triclinic C₁₄H₈O₂Ta₂F₂ in P1̄, #2 was studied in ML-r2SCAN+rVV10, where its conduction-band effective mass equals 5.2 mₑ.

Within ML-r2SCAN+rVV10, melt-quenched amorphous Y-Ta-Al-O (cation ratio Y:Ta:Al = 90:8:2) (remark: a learned potential made the glass) is found to have a Young's modulus of 114 GPa.

Within ML-r2SCAN, amorphous As79Al21 oxynitride with 23% N (remark: a learned potential made the glass) is found to have a predicted E_gap (incl. tail states) of 2.73 eV.

Within ML-r2SCAN+rVV10 with HSE06 band edges, Pnnm Pd2B(101) on F-43m BAs(110) (remark: this method failed a lab check) is found to have an electron barrier height of 1.45 eV.

TiNbSi in I4/mmm was studied in ML-r2SCAN, where its predicted band gap equals 0.00 eV.

Phosphorus at the silicon position (P_{Si}) in tetragonal Cu₂BeSiTe₄ in I4̄2m, #121 (in the growth limit that most favours this defect) was studied in ML-r2SCAN+rVV10 with HSE06 band edges (remark: further charges may be stable), where its E_form (E_F at midgap) equals 1.77 eV.

The (111) surface of OsAl5C6 in C2/m was studied in ML-RPBE, where its N adsorption energy (RPBE) equals -0.38 eV.

Within ML-r2SCAN, tetragonal Zr₇ScCu₃₂Ge₁₆ in P4₂/mnm, #136 is found to have a K_0 of 143 GPa.